Note: every value here is a machine-learned estimate of the named method's result; none was calculated or measured. Some random noise has been added.

ML-predicted r2SCAN | V2C (111) (ζ-Fe2N type) coated with Nb (110), with 10.1 F atoms per square nanometre at the boundary (remark: not checked against measurements) | relaxed work of separation | 1.36 J/m^2
With ML-predicted HSE06, the binding energy (positive if they attract) (between neutral defects) for a vacancy of In next to Au on In's site in InGaZnO4 (P2/m, an ordered alloy) is 1.55 eV.
Turning to Cr (110) in contact with TaN (10-10) (tungsten carbide structure) across an interface containing F at an areal density of 9.2 nm^-2 (remark: not checked against measurements), the ML-predicted r2SCAN relaxed work of separation amounts to 0.0 J/m^2.
For the trapping energy (energy released when the neutral cluster binds one more neutral interstitial) for the F interstitial bound to a monovacancy with four Mg substituted in its first shell in diamond-cubic Ge (Fd-3m), the ML-predicted HSE06 value is 4.92 eV.
If you need the solute segregation energy (energy with the dopant at its preferred interface site less that with it in the semiconductor) for the TiCu2Al/Ge (111) interface with the Zn_i defect (remark: an idealized interface), ML-predicted r2SCAN gives -1.9 eV.
The ML-predicted HSE06 data give the binding energy of the complex (neutral defects, positive if bound) for Pt_i–S_i in ZB indium phosphide as 0.5 eV.
ML-predicted HSE06 binding energy of the added interstitial for the Pd interstitial attached to the CV cluster in diamond cubic Si (remark: all defects neutral): 4.1 eV.
The ML-predicted HSE06 binding energy (positive if they attract) (between neutral defects) for the (Cᵢ + As_Te) complex in cubic CdTe is 1.95 eV.
With the ML-predicted HSE06 functional, the Eb for neutral pair from neutral constituents (energy released on pairing) for the Fe(i)–Te(O) complex in monoclinic ZrO2 works out to about 0.0 eV.
Within the ML-predicted HSE06 approximation, the binding energy (positive if they attract) (between neutral defects) for a pair made of a vacant N site and substitutional P on the Al site (VN–PAl) in wurtzite AlN takes the value 1.23 eV.
Q: What is the ML-predicted r2SCAN segregation energy for a substitutional C atom at the buried interface of ScIr-covered SiGe (110) (remark: an idealized interface)? A: -0.87 eV.
The ML-predicted r2SCAN+rVV10 value of the relaxed work of adhesion for Pt (001) on HfSiO4 (100) (zircon type) with an amount of Cl equivalent to 0.53 ML between them (remark: this method failed a lab check: a work of adhesion's change between two substrates) is 0.3 J/m^2.
